Estimated by a model fitted to DFT

With ML-estimated r2SCAN+rVV10, we obtain for a film of Rh(100) (Fm3̄m) on Ir₄Si₅(101̄) (P2₁/m) a work of separation of 4.32 J m⁻². With ML-estimated r2SCAN+rVV10, we obtain for a film of Nb₃Pt(111) (Pm3̄n) on TiC(100) (Fm3̄m) a work of separation of 3.26 J m⁻². With ML-estimated r2SCAN+rVV10, we obtain for P63/mmc SrAgP(10-10) on Pm-3m BaZrO3(100) a work of separation of 0.88 J m⁻². With ML-estimated r2SCAN+rVV10, we obtain for the interface between NiAl(110) and Si-terminated A15-type V₃Si(111) (remark: this method has passed no lab check, and failed one on pairs that react) a work of separation of 3.33 J m⁻². With ML-estimated r2SCAN+rVV10, we obtain for a film of MoP(101̄1) (P6̄m2) on Ti(101̄0) (P6₃/mmc) a work of separation of 4.73 J m⁻². Calculations on P4/mmm BaNb4O6(001) on P6/mmm YCu5(0001) with ML-estimated r2SCAN+rVV10 yield a work of separation of 2.22 J m⁻². With ML-estimated r2SCAN+rVV10, we obtain for Fd-3m NdMg2(111) on P63/mmc MoS2(0001) (remark: this method failed a lab check: work of separation) a work of separation of 1.32 J m⁻². Calculations on Pm-3m ThTe(110) on P4mm PbTiO3(100) with ML-estimated r2SCAN+rVV10 (remark: this method failed a lab check: work of separation) yield a work of separation of 2.5 J m⁻². Calculations on a film of TaN(101̄1) (P6̄m2) on KLaO₂(101̄4) (R3̄m) with ML-estimated r2SCAN+rVV10 (remark: this method failed a lab check: work of separation) yield a work of separation of 1.88 J m⁻². Calculations on a film of La(0001) (P6₃/mmc) on SrTl(111) (Pm3̄m) with ML-estimated r2SCAN+rVV10 yield a work of separation of 1.59 J m⁻². Calculations on P-6m2 MoC(11-20) on P21/c MoO2(10-1) with ML-estimated r2SCAN+rVV10 yield a work of separation of 3.78 J m⁻². Calculations on a film of Co₂FeAl(100) (Fm3̄m) on FePt(001) (P4/mmm) with ML-estimated r2SCAN+rVV10 yield a work of separation of 5.89 J m⁻². Calculations on a film of PdSb₂(100) (Pa3̄) on HfC(100) (Fm3̄m) with ML-estimated r2SCAN+rVV10 yield a work of separation of 1.35 J m⁻². Calculations on a film of TmAu(110) (Pm3̄m) on Sm(0001) (P6₃/mmc) with ML-estimated r2SCAN+rVV10 yield a work of separation of 2.25 J m⁻². Calculations on a film of In(001) (I4/mmm) on Sr₄As₂O(001) (I4/mmm) with ML-estimated r2SCAN+rVV10 (remark: this method failed a lab check: work of separation) yield a work of separation of 0.86 J m⁻². Calculations on a film of Fe(110) (Im3̄m) on RuIn₃(101) (P4₂/mnm) with ML-estimated r2SCAN+rVV10 (remark: this method failed a lab check: work of separation) yield a work of separation of 2.67 J m⁻². Calculations on a film of MoO₂(101̄) (P2₁/c) on LuPd(111) (Pm3̄m) with ML-estimated r2SCAN+rVV10 yield a work of separation of 2.43 J m⁻². With ML-estimated r2SCAN+rVV10, we obtain for Fd-3m LaRu2(100) on Fd-3m TiW(111) [bcc (111)] a work of separation of 4.7 J m⁻². Calculations on Na(110) on WO3(001) (monoclinic tungsten trioxide structure) with ML-estimated r2SCAN+rVV10 (remark: this method failed a lab check: a work of adhesion's change between two substrates) yield a work of separation of 1.83 J m⁻². Calculations on a film of PaAs₂(001) (P4/nmm) on Ti₃AlC(100) (Pm3̄m) with ML-estimated r2SCAN+rVV10 yield a work of separation of 3.98 J m⁻². With ML-estimated r2SCAN+rVV10, we obtain for the interface between Ca(001) and Pd-terminated delafossite-type PdCoO₂(0001) (remark: this method has passed no lab check, and failed one on pairs that react) a work of separation of 3.47 J m⁻². Calculations on a film of SrHfO₃(101) (Pnma) on SrBi₂Ta₂O₉(100) (Cmc2₁) with ML-estimated r2SCAN+rVV10 yield a work of separation of 1.94 J m⁻². Calculations on Im-3m Na(100) on I4/mmm Sr2ZnN2(001) with ML-estimated r2SCAN+rVV10 (remark: this method failed a lab check: work of separation) yield a work of separation of 0.52 J m⁻². With ML-estimated r2SCAN+rVV10, we obtain for a film of InTe(100) (Fm3̄m) on CrCl₃(0001) (R3̄) (remark: this method failed a lab check: work of separation) a work of separation of 0.25 J m⁻².